Surrogate-model predictions

| Formula | Theory | Remark | Ideal work of separation [J m⁻²] |
|---|---|---|---|
| Im-3m Mo(100) on Fd-3m LaRh2(100) | estimated r2SCAN+rVV10 | - | 4.12 |
| P4/mmm PdHg(101) on C2/c SrAl4O7(100) | estimated r2SCAN+rVV10 | this method failed a lab check: work of separation | 0.57 |
| RbIO3 (11-20) [R3m] covered by IrO2 (110) [P42/mnm] | estimated r2SCAN+rVV10 | this method failed a lab check: work of separation | 1.86 |
| R32 Ni3S2(10-11) on I4/mcm W2B(211) | estimated r2SCAN+rVV10 | - | 3.12 |
| Fm-3m TiC(100) on R-3m CsICl2(10-11) | estimated r2SCAN+rVV10 | this method failed a lab check: work of separation | 0.72 |
| ZrTe (11-20) [P-6m2] covered by WC (11-20) [P-6m2] | estimated r2SCAN+rVV10 | - | 2.6 |
| Ca4P2O (001) [I4/mmm] covered by Fe3Al (100) [Fm-3m] | estimated r2SCAN+rVV10 | this method failed a lab check: work of separation | 1.61 |
| Pm-3m TiIr3(110) on Pm-3m NiAl(110) | estimated r2SCAN+rVV10 | - | 4.22 |